Surrogate-model predictions

3C-SiC, vacancy-assisted N on C sites (with V_C), q = +3 by ML-estimated r2SCAN → migration barrier 4.76 eV
crystalline InGaZnO4, with Ga and Zn ordered in rows, first-neighbour pair formed by Hf at a site normally held by In and substitutional Al on the Zn site by ML-predicted HSE06 → binding energy of the pair in charge state +2 -0.19 eV
diamond (C), Ca on C's site next to interstitial F by ML-predicted HSE06 (remark: shallow levels aren't counted) → location of ε(0/-1) above the valence band edge 2.03 eV
silicon, In on the Si site paired with substitutional Zn on the Si sublattice by ML-estimated HSE06 → charge-conserving binding energy for In_Si(0) + Zn_Si(0) → In_Si–Zn_Si(0) 1.47 eV
wurtzite AlN (P63mc), C_Al substitution paired with S substituting for N by ML-estimated HSE06 → binding energy of the -3 complex 3.55 eV
β-Ga2O3, nearest-neighbor pair of a Zn_Ga substitution and an In_Ga substitution by surrogate HSE06 (remark: shallow levels aren't counted) → 0/-1 level, VBM-referenced 0.98 eV
wurtzite BeO, interstitial P atoms in the -1 charge state by ML-predicted r2SCAN → diffusion barrier 1.62 eV
Al2O3, 0 state of Si_O–V_O pair, θ-phase by ML-predicted r2SCAN → diffusion barrier 3.41 eV